Rough figures, taken from calculations and perturbed at random.

Result for the InAs–Hg0.125Cd0.3125Mg0.5625Se heterointerface, pseudomorphic on InAs(110), approximate HSE06 + spin-orbit coupling level, VBM of InAs relative to Hg0.125Cd0.3125Mg0.5625Se: 1.1 eV.
For In0.6875Ga0.3125As/In0.25Al0.75As0.6875Sb0.3125 on InP(001), we find the approximate HSE06 + spin-orbit coupling VBM of In0.6875Ga0.3125As relative to In0.25Al0.75As0.6875Sb0.3125 to be 0.19 eV.
This section concerns the CaSnO3–Ba0.5Pb0.5TiO3 heterointerface, pseudomorphic on GdScO3(001), whose VBM of CaSnO3 relative to Ba0.5Pb0.5TiO3 in approximate dielectric-dependent hybrid + spin-orbit coupling is -1.78 eV.
With the approximate HSE06 + spin-orbit coupling functional, the VBM of Zn0.4375Cd0.5625S0.75Te0.25 relative to In0.4375Ga0.5625As0.8125Sb0.1875 for the Zn0.4375Cd0.5625S0.75Te0.25–In0.4375Ga0.5625As0.8125Sb0.1875 heterointerface, pseudomorphic on InP(110) works out to about -0.84 eV.
For BiScO3/Ba0.5Sr0.5TiO3 on BiScO3(001), the VBM of BiScO3 relative to Ba0.5Sr0.5TiO3 at the approximate dielectric-dependent hybrid + spin-orbit coupling level of theory is about 0.6 eV.
Q: What is the approximate dielectric-dependent hybrid + spin-orbit coupling VBM of Ba0.5Pb0.5HfO3 relative to YIn0.5Lu0.5O3 for the Ba0.5Pb0.5HfO3–YIn0.5Lu0.5O3 heterointerface, pseudomorphic on PbSnO3(001)? A: 0.1 eV.
